Learned estimates of DFT results for materials that may not exist (not calculations).

compound & symmetry & method & vibrational free energy (200 K) [meV/atom] \\
\hline
Bi$_2$Mg$_2$Sr & P$\bar{3}$m1 & ML-r²SCAN+rVV10 & -9.3 \\
CuFeSi & P4$_2$/mnm & ML-r²SCAN & 28.2 \\
PtSr$_2$As & Fm$\bar{3}$m & ML-r²SCAN+rVV10 & -21.7 \\
La2Al2Zn3Cu3P8 & Cm & ML-r²SCAN & 18.3 \\
HfTh3Cu3Sn4Pd & F-43m & ML-r²SCAN & -9.4 \\
TaHfScO$_6$ & P4$_2$nm & ML-r²SCAN & 57.4 \\
YbCsSe$_2$ & P6$_3$/mmc & ML-r²SCAN+rVV10 & -19.0 \\
Rb$_2$SnI$_6$O$_{18}$ & R$\bar{3}$ & ML-r²SCAN & 43.0 \\
Li2Ac2O4(OH)4 & P21/c & ML-r²SCAN+rVV10 & 112.2 \\
NbAg$_3$Se$_4$ & P$\bar{4}$3m & ML-r²SCAN & -10.0 \\
ordered Cd$_{0.5}$Hg$_{0.5}$Te$_{0.8}$Se$_{0.2}$ & Fddd & ML-r²SCAN+rVV10 & -33.8 \\
Sc4SbRu8Rh & C2/m & ML-r²SCAN & 11.7 \\
Ag$_2$SrSiSe$_4$ & I222 & ML-r²SCAN+rVV10 & -9.2 \\
SrAgS$_2$O$_8$ & P$\bar{1}$ & ML-r²SCAN & 71.3 \\
BeCa$_2$As$_2$ & P3m1 & ML-r²SCAN & 19.3 \\
C$_6$H$_{16}$B$_{10}$ & P$\bar{1}$ & ML-r²SCAN & 201.0 \\